Machine-learned estimates follow: all values approximate what the named method would give, and none is a calculation or measurement. Some random noise has been added.

Our ML-estimated r2SCAN estimate of the segregation energy (final minus initial energy as the dopant leaves the semiconductor interior for the best interface site) for a single Sc interstitial at the Si(110) face beneath a layer of Er3Si5 (remark: an idealized interface) is about -2.0 eV.
Here the work of separation (relaxed separated slabs minus the joined interface, per unit area, with the impurity on its preferred side) for an interface holding 6.2 atoms of P per square nanometre between TiN(001) and AlF3(01-12) (rhombohedral trifluoride structure) (remark: this method failed a lab check: a work of adhesion's change between two substrates) is given by ML-estimated r2SCAN+rVV10 as 0.5 J/m².
For reference, the ML-estimated r2SCAN+rVV10 film-substrate work of separation (including relaxation, with the impurity remaining on the surface where it is more stable) for MoB2(10-14) (rhombohedral MoB2 structure) covered first with 8.6e14 P atoms per square centimetre and then with AgMg(110) (remark: this method has passed no lab check, and failed one on pairs that react) is 1.68 J/m2.
Modelling a single Be2SnV defect in germanium (remark: all defects neutral) with ML-estimated HSE06, one finds that the cumulative binding energy is 2.00 eV.
If you need the relaxed work of separation for Na(110) on ZrO2(111) (baddeleyite structure) with 5.1 Cl atoms per square nanometre between them (remark: not checked against measurements), ML-estimated r2SCAN gives 0.64 J/m².
The ML-estimated r2SCAN prediction for the work of adhesion (energy per area to part the interface into relaxed surfaces, leaving the impurity where the energy is lower) of Ta(110) bonded to rhombohedral trifluoride-type AlF3(10-10) with 5.0 atoms/nm² of P in between (remark: not checked against measurements) is 0.01 J/m2.
Checked the ML-estimated r2SCAN best-site segregation energy for the Lu (hcp)/Si(110) heterointerface hosting a single B atom replacing Si (remark: an idealized interface) and got -0.8 eV.
The pairing energy (isolated neutral defects minus neutral pair, positive if bound) obtained with ML-estimated HSE06 for the Al_i defect immediately neighbouring Sc at an interstitial site in BAs (F-43m) is about 1.2 eV.
For a monovacancy with two P and two Sn substituted in its first shell in Ge (remark: all defects neutral), the ML-estimated HSE06 total binding energy is 3.9 eV.
With exchange and correlation described by ML-estimated r2SCAN+rVV10, the relaxed separation energy per unit area for Fe(110) on Zr-ended ZrB2(0001) (aluminium diboride structure) with 1.2e15 S atoms per square centimetre where the two meet (remark: this method has passed no lab check, and failed one on pairs that react) is 2.74 J/m2.
ML-estimated r2SCAN | one S atom in an interstitial position sitting between the Ta5B6 film and the Si(110) surface (remark: an idealized interface) | segregation energy per dopant atom | -1.6 eV
Result for As substituting for N directly beside a single N interstitial in bulk hexagonal BN, ML-estimated HSE06 level, neutral-pair binding energy (positive when the pair is more stable than its separate neutral parts): 3.3 eV.
Within the ML-estimated HSE06 approximation, the pair stabilization energy (energy saved by combining two neutral defects into a neutral complex) for a single O interstitial taken up by a vacancy left by a missing Se atom in bulk 2H-WSe2 takes the value 3.8 eV.
